crystal; space group; functional; largest principal plasma frequency [eV]
Mg1 V8 Zr3; R3m; ML-r2SCAN meta-GGA; 2.29
Au3InAl; Pmmn; ML-r2SCAN meta-GGA; 7.08
Ac2 Cr1 Fe1 La2 O1; P3; ML-r2SCAN meta-GGA; 1.87
Ag4 Rh1 Y5; P4/mmm; ML-r2SCAN meta-GGA; 4.97
CuZn3Sn2S8; I212121; ML-r2SCAN meta-GGA; 1.36
Nb4 O11 Ra4; P4/mmm; ML-r2SCAN meta-GGA; 4.14
Ga1 La8 P8 Te1; Pmn21; ML-r2SCAN+rVV10; 2.30
ZrCuAuAl; P63mc; ML-r2SCAN meta-GGA; 3.54